Estimates, from a fitted model

Columns: ML-estimated room-temperature thermal conductivity [W/(m K)]; ML-estimated Young modulus [gigapascals]; ML-estimated coefficient of linear thermal expansion [10⁻⁶/K]; ML-estimated temperature of fusion [kelvin]
AgGeLa₃Se₇, 0.74 72 11.4 1457
Se₄Yb₂Zn, 1.72 60 10.1 1557
F₅Pb₂Rb, 0.71 40 29.4 926
ErKO₈W₂, 2.92 100 10.1 1574
CdSe₀.₄Te₀.₆, 2.63 41 4.6 1349
Gd₂GePd₆Rb₄Se₁₃, 0.81 36 21.0 1082
Cl₅K₂NPd, 0.83 20 38.3 580
GaS₀.₀₁N₀.₉₉, 118 280 3.7 2386